# ML estimates for materials that may not exist

We ran ML-r2SCAN meta-GGA on the Ag3Sn–AlGaAs2(001) interface and found that its interface energy per unit area is 0.72 J/m².

When the Ir2Si–AlAs(110) interface is calculated with ML-r2SCAN meta-GGA, the interface energy per unit area is 0.80 J/m².

We ran ML-r2SCAN meta-GGA on TiB on GaP(110) and found that its interface energy per unit area is 0.87 J/m².

When the TaNi2Ga–SiGe(110) interface is calculated with ML-r2SCAN meta-GGA, the interface energy per unit area is 0.64 J/m².

When the RhAs–4H-SiC(0001) interface is calculated with ML-r2SCAN meta-GGA, the interface energy per unit area is 1.05 J/m².

We ran ML-r2SCAN meta-GGA on the ScPd2Ga–GaAs(110) interface and found that its interface energy per unit area is 0.56 J/m².

When the Nb3Pb–AlN(10-10) interface is calculated with ML-r2SCAN meta-GGA, the interface energy per unit area is 2.07 J/m².

We ran ML-r2SCAN meta-GGA on the NiSi2–F-terminated diamond(110) interface and found that its interface energy per unit area is -3.60 J/m².